β-Al1.25Ga0.75O3/β-Al0.75Ga1.25O3 interface on β-In0.25Ga1.75O3(−201)
functional: an ML model of a dielectric-dependent hybrid+SOC
remark: this method failed a lab check
conduction-band offset (second layer minus the first layer): -0.43 eV

Te3H10Se3S10O [P-1, triclinic]
functional: ML-r²SCAN+rVV10
predicted energy band gap: 1.88 eV

Y4CuSe3 [Cmmm, orthorhombic]
functional: ML-DFT-r2SCAN
heat of formation: -1.58 eV/atom

CaCd3Se4 [Pmn21, orthorhombic]
functional: ML-r²SCAN+rVV10
predicted energy band gap: 1.75 eV

zinc telluride (ZnTe) [P63mc, hexagonal], Li_Zn defect
functional: ML-r²SCAN+rVV10 with HSE06 band edges
remark: further charges may be stable
(0/−1) defect level above the top of the valence band: 0.07 eV

P63/mmc Co(0001) on F-43m BAs(110)
functional: ML-r²SCAN+rVV10
remark: this method failed a lab check
ideal work of separation (W_sep): 2.56 J m-2

Ba2Sr2ZrO10 [P-1]
functional: ML-PBE0
electronic dielectric constant: 3.13

VRuIrZn [F-43m]
functional: ML-DFT-r2SCAN
predicted energy band gap: 0.00 eV

amorphous Ge50Ta50 oxide
functional: ML-r²SCAN+rVV10
remark: a learned potential made the glass
modulus of elasticity: 73 GPa

KSc(SO4)2 [P-3m1, trigonal]
functional: ML-DFT-r2SCAN
effective mass of holes: 4.7 m0

ZnCr2Se4 [C2/m, monoclinic]
functional: ML-r²SCAN and PBEsol+U
static dielectric constant: 25.7

Ca6Al2Sb3P3 [P-1, triclinic]
functional: ML-DFT-r2SCAN
effective mass of holes: 0.51 m0

CaGe(PO4)2(11-2) [C2/m, monoclinic], from the bulk band edges
functional: ML-DFT-HSE06
IP: 9.14 eV

SbTeSeS glass (atomic ratio Sb:Te:Se:S = 9:17:67:7)
functional: ML-r²SCAN+rVV10
remark: a learned potential made the glass
density ρ: 4.65 g/cc

Ti4Nb7MoO28 [R3, rhombohedral]
functional: ML-DFT-r2SCAN
heat of formation: -2.91 eV/atom

Mn3Ir2Co(10-10) [P-3m1, trigonal]
functional: ML-DFT-r2SCAN
electron work function: 4.20 eV

SiICl2 [P21/c, monoclinic]
functional: ML-r²SCAN+D4
shear modulus: 3.63 GPa

BaMg2Sb2 [P-3m1]
functional: ML-r²SCAN and r²SCAN+rVV10
static dielectric constant: 14.0

beryllium telluride (BeTe) [P42/mnm, tetragonal], (110)-oriented surface, from the bulk band edges
functional: ML-DFT-r2SCAN
IP: 5.42 eV

Ia-3 Pr2O3(110)/C2/c SrSiO3(11-1) heterojunction
functional: ML-r²SCAN+rVV10 with HSE06 band edges
remark: 4f levels left out
valence-band offset (film minus the substrate): 1.56 eV

CaZr2N3 [Pnnm, orthorhombic]
functional: ML-DFT-r2SCAN
intrinsic resistivity at 300 K: 46.1 micro-ohm cm

Mo2C on top of diamond(100)
functional: ML-r²SCAN with HSE06 band edges
remark: this method failed a lab check
Φ_Bn: 4.10 eV

Zr26.4Ga8.3O65.3 glass
functional: ML-r²SCAN+rVV10
remark: a learned potential made the glass
modulus of elasticity: 135 GPa

manganese metal (Mn) [I-43m, cubic], dilute Mg solute
functional: ML-DFT-r2SCAN
heat of solution with respect to the pure elemental solute: 0.16 eV